NiCu₃ (Pnma) by ML-r2SCAN => bulk elastic modulus 179 GPa
CaW16O44 (R-3), neutral O vacancy, O-rich by ML-r2SCAN => defect formation energy 5.08 eV
amorphous Hf59N21W20 by ML-r2SCAN (remark: a learned potential made the glass; the modulus is about 15% above a fully relaxed glass's) => Young's modulus 158 GPa
amorphous SiO₂–HfO₂ dielectric stack incorporating a layer of Ba–U–O with cation fractions of 50% Ba and 50% U by ML-r2SCAN (remark: a learned potential made the glass; this method failed a lab check; the HfO2 is largely crystalline) => threshold-voltage change (ΔV_TH) -0.599 V
(101) Ca₅Ga₃ surface (I4/mcm) by ML-r2SCAN => workfunction 2.88 eV
Al₈InGaN₁₀ (Imm2) by ML-r2SCAN => bulk elastic modulus 202 GPa
K₃BiCl₆ (P2₁/c) by ML-r2SCAN+rVV10 => E_f -1.91 eV atom⁻¹
trigonal CaZn₂P₂(101̄1)/orthorhombic ZrO₂(100) heterostructure by ML-r2SCAN+rVV10 with HSE06 band edges => valence band step from the substrate to the film 4.17 eV
SrCaMg₂AgAs₃ (Pnma), Te_As by ML-HSE06 (remark: further charges may be stable) => donor level (+1/0) above E_v 1.27 eV
Al₂SiO₄(OH)₂ (Pna2₁) by ML-r2SCAN, quasi-harmonic to first order => r2SCAN-calculated average linear thermal expansivity at T = 300 K 7.0 10⁻⁶/K
Nb3V3InRh (Imm2) by ML-r2SCAN => estimated E_gap 0.00 eV
DyCO₃Br (C2/m) by ML-r2SCAN (remark: without LO-TO splitting) => highest Γ-point phonon frequency 1697 cm⁻¹
Nb₃Al on top of amorphous HfO₂ by ML-r2SCAN (remark: a learned potential made the glass) => unrelaxed W_sep 2.47 J m⁻²
As₂Co(SO₄)₂(TeO₃)₂ (P1̄), evaluated at temperature T = 300 K by ML-r2SCAN+U => lattice thermal conductivity κ_l in the absence of isotopic disorder 1.68 W m-1 K-1
RbTlCeF₆ (P4₂nm) by ML-r2SCAN => hole effective mass m_h* 5.1 m_0
amorphous Ge27Sb7Se66 by ML-r2SCAN with HSE06's shift (remark: a learned potential made the glass; this method failed a lab check) => estimated optical band gap (Tauc) 1.63 eV